Machine-learning estimates for possibly hypothetical materials.

With ML-r2SCAN+U, we obtain for Cu3Ga2IrO6 (C2/m, No. 12) a bulk modulus of 175 GPa.
With ML-r2SCAN with HSE06's shift, we obtain for amorphous 78SiO2–14B2O3–4.9Y2O3–3Al2O3 (mol%) (remark: a learned potential made the glass; this method failed a lab check) a predicted Tauc gap of 6.95 eV.
Calculations on K2SrCdAs2 (P-4m2, No. 115) with ML-r2SCAN+rVV10 yield a mean electron effective mass of 0.143 electron masses.
With ML-HSE06, we obtain for FrS2AtO8 (C2/m, No. 12) a predicted band gap of 4.08 eV.
Calculations on SrLuIO6 (0001) (P-31c, No. 163) (from the bulk band edges) with ML-r²SCAN yield an ionization potential of 5.11 eV.
Calculations on CaMgIr2Ga2 (P-3m1) with ML-r²SCAN yield a plasma frequency of 4.82 eV.
With ML-r2SCAN+rVV10, we obtain for Au6ZnAg2 (1 1 1) (C2/c, No. 15) a work function of 4.84 eV.
With ML-r²SCAN, we obtain for LaMg2Ag3 (P-1, No. 2) a bulk modulus of 58 GPa.